Estimates, from a fitted model

# ML-estimated direct gap E_g^d [eV]
HgC3S7 | 2.89
LaN<sub>0.846</sub>P<sub>0.094</sub> | 0.89
BaHfN<sub>1.92</sub>C<sub>0.08</sub> | 2.07
RbBaAsS<sub>4</sub> | 3.04
CsSe | 2.27
Rb6Bi2Co | 0.69